# Surrogate-model predictions for known or invented materials (not calculations)

TiCo₃O₈ (C2/m, no. 12); ML-r²SCAN+U; hole effective mass: 3.0 m_e